These calculated values have been blurred a little, so none is exact.

What does approximate hybrid DFT (HSE06) give for the pair binding energy for neutral defects (positive if bound) of a Sc–S defect pair (Sc_{Al}–S_{N}) in w-AlN? 0.31 eV.
If you need the pair binding energy for neutral defects (positive if bound) for a H–N defect pair (H_{i}–N_{O}) in B1 MgO, approximate hybrid DFT (HSE06) gives about 6.4 eV.
The table lists the approximate hybrid DFT (HSE06) pair binding energy for neutral defects (positive if bound) for a F–Ag defect pair (F_{O}–Ag_{Zn}) in wurtzite ZnO (#186) as about 2.46 eV.
With exchange and correlation described by approximate hybrid DFT (HSE06), the pair binding energy for neutral defects (positive if bound) for a Si–O defect pair (Si_{Ga}–O_{As}) in zinc-blende GaAs (#216) is 1.50 eV.
Method: approximate hybrid DFT (HSE06); property: pair binding energy for neutral defects (positive if bound); structure: an O–O defect pair (O_{i}–O_{i}) in beta-Si3N4 (remark: O_i–O_i can rearrange into a lower defect); value: about 1.5 eV.
Estimated pair binding energy for neutral defects (positive if bound) for a F–F defect pair (F_{O}–F_{O}) in ordered Hf0.5Zr0.5O2 (#7, an ordered alloy) (approximate hybrid DFT (HSE06)): -0.1 eV.
If you need the pair binding energy for neutral defects (positive if bound) for a vacancy–Cl defect pair (V_{Si}–Cl_{C}) in 4H-SiC (remark: v_Si can rearrange into a lower defect), approximate hybrid DFT (HSE06) gives about 7.24 eV.
